* CaMnSb3 (No. 63): ML-HSE06 predicted band gap 0.0 eV
* Li5Tl5Zn5H12F18 (P21/m): ML-HSE06 predicted band gap 4.7 eV
* YScIn2Te6 (No. 12): an ML model of an optimally tuned hybrid predicted band gap 1.4 eV
* Ta2Cu2Ru2O11 (No. 10): ML-HSE06 predicted band gap 0.9 eV
* CuTa3O8 (No. 51): ML-HSE06 predicted band gap 2.1 eV
* Ca4Bi2S7 (No. 166): ML-HSE06 with spin-orbit coupling predicted band gap 1.4 eV
* K2NpSb2S6 (C2/m): ML-HSE06 predicted band gap 1.8 eV
* Mn12H10CuIN4 (No. 2): ML-HSE06 predicted band gap 1.7 eV
* Ti3V4N8 (No. 194): ML-HSE06 predicted band gap 0.0 eV
* Fr4Sc9Te13Se4 (C2/m): ML-HSE06 predicted band gap 0.0 eV
* Sb3O2F5 (No. 13): ML-HSE06 predicted band gap 5.0 eV
* LaNiNb2N4 (No. 63): ML-HSE06 predicted band gap 0.0 eV
* RbAsO3 (No. 148): ML-HSE06 predicted band gap 5.0 eV
* Na3B3O5(OH)2 (No. 62): ML-HSE06 predicted band gap 6.4 eV
* SrYbZrPbF2 (No. 11): ML-HSE06 predicted band gap 0.2 eV
* CsLi7TeO8 (No. 160): ML-HSE06 predicted band gap 3.9 eV
* SbGeTe3 (No. 162): ML-DD-r²SCANH with spin-orbit coupling predicted band gap 0.5 eV
* Sc2SnTe (P63/mmc): ML-HSE06 predicted band gap 0.0 eV
* Er5Sb3 (P63/mcm): ML-HSE06 (remark: 4f levels left out) predicted band gap 0.0 eV
* LiGdCoMoO6 (P21): ML-HSE06 predicted band gap 3.0 eV
* K2LiAsO4 (No. 11): ML-HSE06 predicted band gap 5.9 eV
* Cs4Ag2VAsTe8 (No. 2): ML-HSE06 predicted band gap 1.1 eV
* BaAu11Sn (No. 12): ML-HSE06 predicted band gap 0.0 eV
* Eu2Mn2O2SeS (No. 156): ML-HSE06 predicted band gap 1.6 eV
* K2LiScBr6 (No. 14): ML-HSE06 predicted band gap 4.6 eV
* La2NIBr2 (No. 12): ML-HSE06 predicted band gap 2.9 eV
* TlTaS4 (No. 15): ML-DD-RSH-CAM with spin-orbit coupling predicted band gap 1.8 eV
* TlNaBr6 (No. 2): ML-HSE06 predicted band gap 2.0 eV
* KBaRhMoO6 (F-43m): ML-DD-RSH-CAM with spin-orbit coupling predicted band gap 2.3 eV
* ScHf2O4(AsO4) (No. 121): ML-HSE06 predicted band gap 5.9 eV
* Co3BN4 (No. 9): ML-HSE06 predicted band gap 0.3 eV
* Ti3O3N2 (Pbam): ML-HSE06 predicted band gap 2.6 eV